A fitted model's guesses for known or invented materials (not first-principles results)

Zn5Cu9Ag2Sn3Pd [Pmm2] by ML-DFT-PBEsol -> shear modulus 36.7 GPa
SrPdS [I4₁md] by ML-DFT (r2SCAN) -> shear modulus 26.8 GPa
Ba2Mg3Al4Ge2 [Cmmm] by ML-DFT (r2SCAN) -> shear modulus 34.4 GPa
ThPa₃O₈ [R3̄m] by ML-DFT (r2SCAN) -> shear modulus 88 GPa